Estimates for ideal, clean interfaces

Compound & Functional & Remark & Result \\
\hline
monoclinic TaAs2(20-1) grown on rhombohedral RbDyO2(10-11) & surrogate r2SCAN+rVV10 & this method failed a lab check: work of separation & interface separation energy 0.7 J/m^2 \\
Ti-ended Mn5Si3-structured Ti5Si3(10−11)/Hf(0001) interface & surrogate r2SCAN+rVV10 & this method has passed no lab check, and failed one on pairs that react & work of interfacial separation per unit area 3.7 J/m^2 \\
Ag(001) on Ca-ended CaZrO3(010) (orthorhombic perovskite structure) & surrogate r2SCAN+rVV10 & this method failed a lab check: a work of adhesion's change between two substrates & work of interfacial separation per unit area 0.8 J/m^2 \\
cubic GeTe(100) grown on zinc-blende AlSb(110) & surrogate r2SCAN+rVV10 & - & interface separation energy 0.7 J/m^2 \\
hexagonal NbB2(0001) grown on trigonal Mg4Ta2O9(0001) & surrogate r2SCAN+rVV10 & this method failed a lab check: work of separation & interface separation energy 2.7 J/m^2 \\
tetragonal HfH2(112) grown on monoclinic Nb2Se(100) & surrogate r2SCAN+rVV10 & - & interface separation energy 1.9 J/m^2 \\
orthorhombic TiSi(110) grown on cubic NbO(110) & surrogate r2SCAN+rVV10 & - & interface separation energy 2.6 J/m^2 \\
GeO2(101) (rutile type)/Pd(001) interface & surrogate r2SCAN+rVV10 & this method failed a lab check: a work of adhesion's change between two substrates & work of interfacial separation per unit area 1.6 J/m^2 \\